Approximate values: calculated results with some random noise added.

Note that the approximate PBE0 binding energy of the complex for (C$_{\mathrm{N}}$–Mg$_{\mathrm{B}}$)$^{0}$ from C$_{\mathrm{N}}^{0}$ + Mg$_{\mathrm{B}}^{0}$ (> 0 is attractive) for the C$_{\mathrm{N}}$–Mg$_{\mathrm{B}}$ complex in h-boron nitride is 1.09 eV.
Approximate hybrid DFT (HSE06) predicts the binding energy of the complex for Fermi level at the conduction band minimum (> 0 is attractive) for the Lu$_{\mathrm{Hf}}$–W$_{\mathrm{Hf}}$ complex in baddeleyite-type hafnium oxide (remark: some electrons of W_Hf(-3) may be the host's own) to be about -0.7 eV.
Evaluating the binding energy of the complex for (Va$_{\mathrm{O}}$–Va$_{\mathrm{O}}$)$^{4-}$ from Va$_{\mathrm{O}}^{2-}$ + Va$_{\mathrm{O}}^{2-}$ (> 0 is attractive) for the Va$_{\mathrm{O}}$–Va$_{\mathrm{O}}$ complex in HZO (Pc, No. 7, atomically ordered alloy) with approximate DFT (r2SCAN) gives about 0.05 eV.
Method: approximate hybrid DFT (HSE06); property: binding energy of the complex for Fermi level in the middle of the gap (> 0 is attractive); structure: the Va$_{\mathrm{O}}$–Va$_{\mathrm{Si}}$ complex in zircon (ZrSiO$_4$) (remark: v_O–v_Si can rearrange into a lower defect; v_Si can rearrange into a lower defect); value: about 5.40 eV.
